Q: What does ML-DFT (r2SCAN) give for Sc2Co2Zn [Immm]?
A: The ΔH_f is -0.25 eV/atom.

Q: What does ML-r²SCAN+rVV10 with HSE06 band edges give for monolayer BiOBr on PdBi2 (remark: this method failed a lab check)?
A: The n-type Schottky barrier is -0.44 eV.